Surrogate-model predictions

[ML-r²SCAN+rVV10] film of cubic LiGa(111) on cubic LaH2(111): separation work = 1 J m-2
[ML-r²SCAN+rVV10] film of cubic Co2FeSi(100) on cubic HoHg(100): separation work = 3.6 J m-2